## Cu$_2$CoBa$_2$N$_2$ [No. 64], (221) facet
ML-r2SCAN results
E$_{surf}$: 0.8 J/m^2

## YRu6P4 [P3], (11-20) surface
ML-r2SCAN results
E$_{surf}$: 2.0 J/m^2